* MoNi$_{4}$ on Si (001), with interfacial Pd: ML-r2SCAN with HSE06 band edges (remark: this method failed a lab check) n-type Schottky barrier height 0.66 eV